{"compound": "IrSn6In3Ca2", "space_group": "P4mm, tetragonal", "method": "ML-r²SCAN", "dielectric loss factor ε″ at 633 nm wavelength": 27}
{"compound": "AgPdLa", "space_group": "Pnma, orthorhombic", "method": "ML-r²SCAN", "dielectric loss factor ε″ at 633 nm wavelength": 13}
{"compound": "CaSi2 (calcium disilicide)", "space_group": "P6/mmm, hexagonal", "method": "ML-r²SCAN", "dielectric loss factor ε″ at 633 nm wavelength": 6}
{"compound": "Sc5GeS5", "space_group": "C2/m, monoclinic", "method": "ML-r2SCAN+rVV10", "dielectric loss factor ε″ at 633 nm wavelength": 6}
{"compound": "Pd11Ga3Zn33Zr4Se", "space_group": "P21/c, monoclinic", "method": "ML-r²SCAN", "dielectric loss factor ε″ at 633 nm wavelength": 23}
{"compound": "NiCuSe2", "space_group": "R-3m, rhombohedral", "method": "ML-r²SCAN", "dielectric loss factor ε″ at 633 nm wavelength": 14}
{"compound": "CsTi6P2", "space_group": "P-62m, hexagonal", "method": "ML-r²SCAN", "dielectric loss factor ε″ at 633 nm wavelength": 21}
{"compound": "AuGa4Al3Ta5Mg4", "space_group": "C2/m, monoclinic", "method": "ML-r²SCAN", "dielectric loss factor ε″ at 633 nm wavelength": 23}
{"compound": "SnZn4", "space_group": "Imma, orthorhombic", "method": "ML-r²SCAN", "dielectric loss factor ε″ at 633 nm wavelength": 26}
{"compound": "Pa4Nb6Cu15Pt5", "space_group": "P-62m", "method": "ML-r²SCAN", "dielectric loss factor ε″ at 633 nm wavelength": 25}
{"compound": "Ni3Bi", "space_group": "I4/mmm", "method": "ML-r²SCAN", "dielectric loss factor ε″ at 633 nm wavelength": 19}
{"compound": "NiAuHf2", "space_group": "P4/mmm, tetragonal", "method": "ML-r²SCAN", "dielectric loss factor ε″ at 633 nm wavelength": 10}
{"compound": "PdZn4ScMg4Sr2", "space_group": "Imma, orthorhombic", "method": "ML-r²SCAN", "dielectric loss factor ε″ at 633 nm wavelength": 14}
{"compound": "Sc4RhSb", "space_group": "P21/m", "method": "ML-r²SCAN", "dielectric loss factor ε″ at 633 nm wavelength": 14}
{"compound": "Ta3Sb3Ru2", "space_group": "Immm, orthorhombic", "method": "ML-r²SCAN", "dielectric loss factor ε″ at 633 nm wavelength": 24}
{"compound": "Ge8IrGa2", "space_group": "C2/m", "method": "ML-r²SCAN", "dielectric loss factor ε″ at 633 nm wavelength": 18}